Machine-learning estimates, not calculations

Task: estimate the ML-r²SCAN+rVV10 result for the NaCl-type HgPo(110)/anti-K2NiF4-type Ca$_4$P$_2$O(001) interface (remark: this method failed a lab check: work of separation).
Answer: ideal work of separation (W$_{sep}$) 0.99 J/m²

Q: What does ML-r²SCAN+rVV10 give for Co(0001)/MgAl$_2$O$_4$(001) (spinel type) (remark: this method failed a lab check: a work of adhesion's change between two substrates)?
A: The separation work is 0.99 J/m².

Task: estimate the ML-r²SCAN+rVV10 result for RuAl(110)/CdF$_2$(111) (fluorite type) (remark: this method failed a lab check: a work of adhesion's change between two substrates).
Answer: separation work 1.1 J/m²

Q: What does ML-r²SCAN+rVV10 give for the rutile-type RuO$_2$(100)/tetragonal CuAl$_2$(211) interface?
A: The ideal work of separation (W$_{sep}$) is 3.75 J/m².

Q: What does ML-r²SCAN+rVV10 give for Zr(0001)/Al-ended AlB$_2$(0001) (aluminium diboride type) (remark: this method has passed no lab check, and failed one on pairs that react)?
A: The separation work is 3.77 J/m².

Q: What does ML-r²SCAN+rVV10 give for Pm-3n Nb3Au(110) on P63/mcm Mn5Ge3(10-10)?
A: The ideal work of separation (W$_{sep}$) is 3.95 J/m².

Q: What does ML-r²SCAN+rVV10 give for the tetragonal Pd$_4$Se(110)/face-centered cubic Au(100) interface?
A: The ideal work of separation (W$_{sep}$) is 3.07 J/m².

Q: What does ML-r²SCAN+rVV10 give for the cubic PbS(110)/cubic pyrochlore Ca$_2$Nb$_2$O$_7$(110) interface?
A: The ideal work of separation (W$_{sep}$) is 0.49 J/m².

Task: estimate the ML-r²SCAN+rVV10 result for TiAl(101)/MoO$_2$(100) (tugarinovite type) (remark: this method has passed no lab check, and failed one on pairs that react).
Answer: separation work 2.8 J/m²

Q: What does ML-r²SCAN+rVV10 give for Fm-3m PaAs(100) on Fm-3m TiC(100)?
A: The ideal work of separation (W$_{sep}$) is 1.66 J/m².

Q: What does ML-r²SCAN+rVV10 give for the body-centered cubic W(111)/MgCu2-type ZrW$_2$(111) interface?
A: The ideal work of separation (W$_{sep}$) is 5.69 J/m².

Q: What does ML-r²SCAN+rVV10 give for the face-centered cubic Au(100)/hexagonal Sr(0001) interface?
A: The ideal work of separation (W$_{sep}$) is 2.52 J/m².

Task: estimate the ML-r²SCAN+rVV10 result for Al(001)/ZrSi$_2$(001) (C49 type) (remark: this method has passed no lab check, and failed one on pairs that react).
Answer: separation work 2.29 J/m²

Q: What does ML-r²SCAN+rVV10 give for the cubic HoTl(111)/CdI2-type PdTe$_2$(0001) interface?
A: The ideal work of separation (W$_{sep}$) is 2.13 J/m².

Q: What does ML-r²SCAN+rVV10 give for the hexagonal Sr(10$\bar{1}$0)/cubic RbI(100) interface (remark: this method failed a lab check: work of separation)?
A: The ideal work of separation (W$_{sep}$) is 0.23 J/m².

Q: What does ML-r²SCAN+rVV10 give for the cubic Co$_2$MnSi(211)/cubic VH$_2$(111) interface?
A: The ideal work of separation (W$_{sep}$) is 2.85 J/m².

Task: estimate the ML-r²SCAN+rVV10 result for the fcc Cu(100)/orthorhombic BaAg$_2$(112) interface.
Answer: ideal work of separation (W$_{sep}$) 2.06 J/m²

Q: What does ML-r²SCAN+rVV10 give for P6/mmm FeSn(10-10) on Fm-3m Au(110)?
A: The ideal work of separation (W$_{sep}$) is 2.31 J/m².

Task: estimate the ML-r²SCAN+rVV10 result for the cubic FeCo(110)/tetragonal CuGaSe$_2$(101) interface (remark: this method failed a lab check: work of separation).
Answer: ideal work of separation (W$_{sep}$) 1.92 J/m²

Q: What does ML-r²SCAN+rVV10 give for the 3C-Ag(111)/cubic Si(100) interface (remark: this method failed a lab check: work of separation)?
A: The ideal work of separation (W$_{sep}$) is 2.04 J/m².

Q: What does ML-r²SCAN+rVV10 give for Ti(0001)/O-ended PtCoO$_2$(0001) (delafossite type) (remark: this method has passed no lab check, and failed one on pairs that react)?
A: The separation work is 6.8 J/m².

Q: What does ML-r²SCAN+rVV10 give for P63/mmc TaS2(0001) on I4/mmm Ba2ZnN2(110) (remark: this method failed a lab check: work of separation)?
A: The ideal work of separation (W$_{sep}$) is 0.99 J/m².

Q: What does ML-r²SCAN+rVV10 give for the orthorhombic Ba$_2$ZnBi$_2$(010)/cubic BaTe(100) interface?
A: The ideal work of separation (W$_{sep}$) is 0.74 J/m².

Task: estimate the ML-r²SCAN+rVV10 result for the orthorhombic CoGe$_2$(110)/tetragonal Zr$_3$Te(101) interface.
Answer: ideal work of separation (W$_{sep}$) 3.06 J/m²

Task: estimate the ML-r²SCAN+rVV10 result for the D019 Ti$_3$Al(20$\bar{2}$1)/cubic Fe$_3$O$_4$(111) interface.
Answer: ideal work of separation (W$_{sep}$) 3.5 J/m²

Task: estimate the ML-r²SCAN+rVV10 result for Pm-3m BaSnO3(100) on P-3m1 SrZn2As2(10-11).
Answer: ideal work of separation (W$_{sep}$) 1.57 J/m²

Task: estimate the ML-r²SCAN+rVV10 result for the hexagonal LaSeF(10$\bar{1}$0)/half-Heusler NbFeSb(100) interface.
Answer: ideal work of separation (W$_{sep}$) 1.16 J/m²

Q: What does ML-r²SCAN+rVV10 give for the rhombohedral MgCN$_2$(01$\bar{1}$2)/tetragonal GeO$_2$(110) interface?
A: The ideal work of separation (W$_{sep}$) is 0.73 J/m².

Q: What does ML-r²SCAN+rVV10 give for I41md NbAs(101) on F-43m ZnTe(110) (remark: this method failed a lab check: work of separation)?
A: The ideal work of separation (W$_{sep}$) is 1.34 J/m².

Task: estimate the ML-r²SCAN+rVV10 result for the orthorhombic TiGe$_2$(111)/cubic YPd$_3$(100) interface.
Answer: ideal work of separation (W$_{sep}$) 3.14 J/m²

Task: estimate the ML-r²SCAN+rVV10 result for R-3c Ni3C(11-23) on P2/c ScTaO4(010) (remark: this method failed a lab check: work of separation).
Answer: ideal work of separation (W$_{sep}$) 1.14 J/m²

Task: estimate the ML-r²SCAN+rVV10 result for the hexagonal TaB$_2$(10$\bar{1}$1)/cubic HoTl(110) interface.
Answer: ideal work of separation (W$_{sep}$) 2.47 J/m²